# A fitted model's guesses for real and hypothetical materials

Calculations on AuNiF6 in P-1 with ML-hybrid DFT (HSE06) yield an enthalpy of formation of -1.44 eV per atom.